Q: What does ML-r2SCAN+rVV10 give for Sn5SbSe4 in Immm?
A: The elastic constant (C13) is 35 GPa.

Task: estimate the ML-r2SCAN meta-GGA result for Ca3Ga10Ni in Pmmm.
Answer: resistivity times mean free path along best axis 13.8 ×10⁻¹⁶ Ω m²

Q: What does ML-r2SCAN meta-GGA give for Ge3Sb3Sc10 in P-62m?
A: The cohesive energy is 4.64 eV/atom.

Task: estimate the ML-r2SCAN meta-GGA result for F6HfKNa in P-31c.
Answer: predicted least direct gap 8.00 eV

Task: estimate the ML-r2SCAN meta-GGA result for AuLa5 in P4/mmm.
Answer: interband ε2 (0.5 eV) 75

Task: estimate the ML-r2SCAN + SOC result for AlGaMgTe4 in P-1.
Answer: conduction spin splitting coefficient α 0.0651 eV Å

Task: estimate the ML-r2SCAN meta-GGA result for Zn3Ga6Si3P6O32 in C2/m.
Answer: elastic constant (C66) 58.6 GPa

Task: estimate the ML-r2SCAN meta-GGA result for La2P4SbSn3 in Cm.
Answer: density 5.59 g/cm³

Q: What does ML-r2SCAN meta-GGA give for Ag3Pd4Te in I4/mmm?
A: The width of hyperbolic range is 0.000 eV.

Q: What does ML-r2SCAN meta-GGA give for CCr2In in R3m?
A: The magnetisation is 0.006 T.

Task: estimate the ML-r2SCAN meta-GGA result for MgMo2N4Sc in P2/m.
Answer: wavelength (dip in reflectance) 512 nm

Task: estimate the ML-r2SCAN meta-GGA result for Bi3La3NiPb6Ti6 in P-3m1.
Answer: mean sound speed 2.26 km/s